Estimates for ideal, clean interfaces

We ran estimated r2SCAN+rVV10 on P4/mmm MnPt(110) on Im-3m Mo(110) and found that its separation work is 4.37 J/m^2.

When ZnSnSb<sub>2</sub>(110)/YF<sub>3</sub>(010) is calculated with estimated r2SCAN+rVV10, the separation work is 0.29 J/m^2.